Surrogate-model predictions

We ran estimated r2SCAN meta-GGA on diffusion of interstitial W in gallium(III) phosphide (GaP) (q=+2) and found that its migration barrier is 1.46 eV.